Machine-learning estimates, not calculations

ML-estimated HSE run on InGaZnO4 (P2/m), vacancy-Zn pair (V(Zn)–Zn(Ga)), ordered alloy (remark: shallow levels aren't counted) finished: charge-state transition level (+1/0) referenced to the VBM = 0.76 eV
ML-predicted HSE run on 4H-SiC, Se-As pair (Se(C)–As(Si)) (remark: shallow levels aren't counted) finished: charge-state transition level (+1/0) referenced to the VBM = 3.04 eV
ML-HSE run on monoclinic HfO2 (P21/c), interstitial Ni next to interstitial O (remark: shallow levels aren't counted) finished: charge-state transition level (+1/0) referenced to the VBM = 1.87 eV
ML-predicted HSE run on cubic GaAs, W-Cl pair (W(Ga)–Cl(As)) (remark: shallow levels aren't counted) finished: charge-state transition level (0/−1) referenced to the VBM = 1.33 eV
ML-estimated HSE run on zinc-blende InP (F-43m), Mo on In's site next to Ti on In's site (remark: shallow levels aren't counted) finished: charge-state transition level (+3/+2) referenced to the VBM = 0.18 eV
ML-estimated HSE run on rutile SnO2 (P42/mnm), S-Cd pair (S(O)–Cd(Sn)) (remark: shallow levels aren't counted) finished: charge-state transition level (+4/+2) referenced to the VBM = 1.15 eV
surrogate HSE run on β-Si3N4, Se-Hf pair (Se(N)–Hf(Si)) (remark: shallow levels aren't counted) finished: charge-state transition level (−1/−2) referenced to the VBM = 5.44 eV
ML-estimated HSE run on c-Si, Ni-Au pair (Ni(i)–Au(Si)) (remark: shallow levels aren't counted) finished: charge-state transition level (+1/0) referenced to the VBM = 0.2 eV
surrogate HSE run on monoclinic Ga2O3, Ge-Ag pair (Ge(Ga)–Ag(Ga)) (remark: shallow levels aren't counted) finished: charge-state transition level (0/−1) referenced to the VBM = 1.58 eV
ML-estimated HSE run on diamond (C), N-C pair (N(i)–C(i)) (remark: shallow levels aren't counted) finished: charge-state transition level (0/−1) referenced to the VBM = 3.65 eV
ML-HSE run on Si2N2O (Cmc21), Si-Be pair (Si(N)–Be(Si)) (remark: shallow levels aren't counted) finished: charge-state transition level (+3/+2) referenced to the VBM = 0.92 eV
ML-predicted HSE run on wurtzite AlN (P63mc), aluminum divacancy (V(Al)–V(Al)) (remark: shallow levels aren't counted) finished: charge-state transition level (+1/0) referenced to the VBM = 1 eV
surrogate HSE run on zinc-blende ZnS (F-43m), Si on Zn's site next to Sn on Zn's site (remark: shallow levels aren't counted) finished: charge-state transition level (+2/0) referenced to the VBM = 2.33 eV
surrogate HSE run on hafnon (HfSiO4), vacancy-Ga pair (V(Hf)–Ga(Hf)) (remark: shallow levels aren't counted) finished: charge-state transition level (+2/+1) referenced to the VBM = 0.29 eV
estimated HSE run on α-GaN, N-C pair (N(i)–C(N)) (remark: shallow levels aren't counted) finished: charge-state transition level (+2/0) referenced to the VBM = 1.38 eV
ML-HSE run on bixbyite In2O3, H-Na pair (H(i)–Na(In)) (remark: shallow levels aren't counted) finished: charge-state transition level (+1/0) referenced to the VBM = 0.53 eV
ML-estimated HSE run on zinc-blende SiGe, P-Li pair (P(Si)–Li(Ge)), ordered alloy (remark: shallow levels aren't counted) finished: charge-state transition level (0/−1) referenced to the VBM = 0.37 eV
surrogate HSE run on monoclinic ZrO2 (P21/c), Ba on Zr's site next to interstitial Cu (remark: shallow levels aren't counted) finished: charge-state transition level (−1/−3) referenced to the VBM = 4.87 eV
ML-HSE run on alpha-Al2O3, Nb-C pair (Nb(Al)–C(Al)) (remark: shallow levels aren't counted) finished: charge-state transition level (0/−1) referenced to the VBM = 5.24 eV
ML-estimated HSE run on rutile GeO2 (P42/mnm), C-B pair (C(i)–B(Ge)) (remark: shallow levels aren't counted) finished: charge-state transition level (0/−1) referenced to the VBM = 3.65 eV
ML-estimated HSE run on C-type Y2O3, Si-Cl pair (Si(Y)–Cl(O)) (remark: shallow levels aren't counted) finished: charge-state transition level (−2/−3) referenced to the VBM = 5.56 eV
surrogate HSE run on cubic BAs, N-Sc pair (N(i)–Sc(B)) (remark: shallow levels aren't counted) finished: charge-state transition level (+1/0) referenced to the VBM = 0.34 eV
ML-estimated HSE run on zinc-blende GaSb (F-43m), Si-S pair (Si(Ga)–S(Sb)) (remark: shallow levels aren't counted) finished: charge-state transition level (+2/0) referenced to the VBM = 0.34 eV
ML-estimated HSE run on cubic CeO2, Sr-Sb pair (Sr(Ce)–Sb(Ce)) (remark: shallow levels aren't counted) finished: charge-state transition level (+1/0) referenced to the VBM = 0.85 eV
surrogate HSE run on 2H-MoS2 (P63/mmc), Si-O pair (Si(Mo)–O(S)) (remark: shallow levels aren't counted) finished: charge-state transition level (0/−1) referenced to the VBM = 0.33 eV
ML-predicted HSE run on MgO (Fm-3m), Sc on Mg's site next to interstitial Cr (remark: shallow levels aren't counted) finished: charge-state transition level (+2/+1) referenced to the VBM = 4.29 eV
ML-estimated HSE run on fluorite CaF2, Zn-Cu pair (Zn(Ca)–Cu(Ca)) (remark: shallow levels aren't counted) finished: charge-state transition level (+2/+1) referenced to the VBM = 0.92 eV
surrogate HSE run on zincite (ZnO), Ta-S pair (Ta(Zn)–S(O)) (remark: shallow levels aren't counted) finished: charge-state transition level (+2/+1) referenced to the VBM = 2.11 eV
surrogate HSE run on tetragonal SrTiO3 (I4/mcm), C-Be pair (C(i)–Be(i)) (remark: shallow levels aren't counted) finished: charge-state transition level (+3/+2) referenced to the VBM = 2.56 eV
estimated HSE run on diamond-cubic Ge (Fd-3m), C-Sb pair (C(i)–Sb(Ge)) (remark: shallow levels aren't counted) finished: charge-state transition level (+1/0) referenced to the VBM = 0.43 eV
ML-predicted HSE run on hexagonal BN, Zr-Y pair (Zr(B)–Y(B)) (remark: shallow levels aren't counted) finished: charge-state transition level (0/−1) referenced to the VBM = 4.3 eV
ML-predicted HSE run on rhombohedral LaAlO3 (R-3c), vanadium interstitial neighboring a Si dopant on a La site (remark: shallow levels aren't counted) finished: charge-state transition level (+4/+3) referenced to the VBM = 2.37 eV